crystal & symmetry & case & method & remark & result \\
\hline
amorphous Hf0.8Pr0.2O1.9/WS2 monolayer heterojunction & - & - & ML-r²SCAN with hybrid band edges & a learned potential made the glass; this method failed a lab check; 4f levels left out & electron tunneling barrier 2.40 eV \\
α-MoB-type MoB(110) covered by Ir(111) & - & - & ML-r²SCAN+rVV10 & this method failed a lab check & work of separation 4.55 J/m2 \\
LaRhCuGaSn & P4/nmm & (102) surface & ML-PBEsol & - & surface energy σ 1.26 J/m2 \\
Ti9Ir7N2 & Pm-3m & (100) facet & ML-r2SCAN & - & work function Φ 3.95 eV \\
Fdd2 Sr3As4(110) on P42/mnm SnO2(100) & - & - & ML-r²SCAN+rVV10 with HSE06 band edges & - & band offset VBM(film) − VBM(substrate) 3.17 eV \\
Ta2NbIr & Fm-3m & - & ML-r2SCAN & - & modulus of rigidity 117 GPa \\
film of largely disordered BeHf on amorphous ZrO2 & - & - & ML-r2SCAN & a learned potential made the glass; this method failed a lab check & metal gate effective work function 3.61 eV \\
YAgAl2 & R-3m & (0001) facet & ML-RPBE & - & RPBE adsorption energy of S -2.32 eV \\
Mn3Ti on amorphous ZrO2 & - & - & ML-r2SCAN & a learned potential made the glass & unrelaxed work of separation 3.71 J/m2 \\
Ti3TcZn2 & P4/mmm & (001) facet & an ML model of the study of adsorption in HSE06+D4 (starting from r²SCAN's structures) & - & E_ads(F) from HSE06+D4 -2.25 eV \\
RbBa2ReO6 & P21/c & - & ML-HSE06 & - & predicted Eg 3.50 eV \\
(Sc,Y)Ox-inserted amorphous SiO2/HfO2 (inserted cations: 50% Sc, 50% Y) & - & - & ML-r2SCAN & a learned potential made the glass; this method failed a lab check; the HfO2 is largely crystalline & Vth shift -0.261 V \\
InTa3Mo2N3 & Imm2 & - & ML-r2SCAN & - & B0 258 GPa \\
glassy 20.4Y2O3·35.5ZrO2·32.9HfO2·11.2Al2O3 & - & - & ML-r²SCAN+rVV10 & a learned potential made the glass & density 6.15 g/cm^3 \\
CaCd3Sb2As6 & P1 & - & ML-HSE06 & - & predicted Eg 0.80 eV \\
Re(10-10) on K2Te(111) & - & - & ML-r²SCAN+rVV10 & this method failed a lab check & work of separation 0.90 J/m2 \\
Li3BAs2 & C2/c & interstitial Li & ML-DD-RSH-CAM & further charges may be stable & (+1/0) thermodynamic transition level above the valence band edge 2.07 eV \\
Bi2SiTeO8 & P-1 & point defect Te(Si), in the growth that favours it most & ML-r²SCAN with HSE06 band edges & further charges may be stable & formation energy (EF = Eg/2) 1.03 eV \\
BaMgSi & Pnma & point defect V(Ba) & ML-HSE06 & further charges may be stable & (0/−1) thermodynamic transition level above the valence band edge 0.00 eV \\
Lu on ZnO(0001) & - & - & ML-r2SCAN & - & interface energy E_int -7.10 J/m2 \\
Mg15ZnSe8S8 & Fmm2 & point defect O(S), in the growth that favours it most & ML-r²SCAN with HSE06 band edges & further charges may be stable & formation energy (EF = Eg/2) 1.08 eV \\
NaCaPaBiIO9 & Cmcm & - & ML-r2SCAN & - & B0 117 GPa \\
junction between Ba0.5Ca0.5Zr0.75Ge0.25O3 and AgNbO3 on a (001) PrScO3 substrate & - & - & an ML model of a dielectric-dependent hybrid with spin–orbit coupling & this method failed a lab check & band offset CBM(second layer) − CBM(first layer) -2.39 eV \\
MgZn7Sn3Te2Se12 & I-42d & - & ML-r²SCAN+rVV10 & - & electron effective mass m* 0.156 mₑ \\